Machine-learning estimates for materials that may not exist (not simulated directly)

- CrTaS<sub>5</sub> (space group P2<sub>1</sub>/m, #11): ML-r2SCAN+rVV10 (remark: without LO-TO splitting) highest optical phonon frequency at Γ 501 cm^-1
- AuZnFeO<sub>4</sub> (space group P3, #143): ML-r2SCAN (remark: without LO-TO splitting) highest optical phonon frequency at Γ 689 cm^-1